Machine-learning estimates, not calculations

- 4H-SiC, V_{Si}-mediated Mg_{Si} diffusion, q=-1: surrogate DFT (r2SCAN) migration barrier 4.04 eV
- zinc-blende CdTe, V_{Te}-mediated O_{Te} diffusion, q=+2: ML-predicted DFT (r2SCAN) migration barrier 1.23 eV
- monoclinic ZrO2, Au_{i} migration, q=+2: surrogate hybrid DFT (HSE06) migration barrier 3.05 eV
- rutile TiO2, Cr_{i} migration, q=+6: surrogate hybrid DFT (HSE06) migration barrier 0.86 eV